Estimates, from a fitted model

compound | ML-estimated shear modulus [GPa]
Cr₂Si₂La: 58
Ni₄Sn₆.₃₉Sb₅.₆₁: 42
Ho2Ni2Au: 37
Na₃Ca₄Sb₃S₁₀: 21
Mn₂.₄₃Fe₀.₄₇Ca₀.₁₂Ga₀.₀₇₉₂Al₁.₉₀₀₈Si₃O₁₂: 100
Ga₀.₀₅Cu₂Ge₀.₉₅S₃: 29
Ta₀.₉₆Mo₀.₀₄C₀.₉₉₆: 220
Mn₃Rh₂(SiO₄)₃: 71
Pb₅I₁₄Cl₂: 6.6
GdB2: 130
TaCo: 90
Fe2O7Ti2: 80
HfC₀.₇₇₃₆Si₀.₁₉₃₄: 150
CaN: 39
Ce2B5: 100
K₆Ba₂Cr₆Ir₃O₂₉: 19
Na₀.₉₄K₀.₀₆Cl: 14
Zr₀.₉Sr₀.₁N₀.₉₈: 150
Fe3CoS6: 35
LaB₆.₀₄Cu₀.₀₅: 120
BaNi₂Ge: 24
MnAu₂C: 39
Ho₂Ge₂Te₇: 16
molybdenum dinitride: 190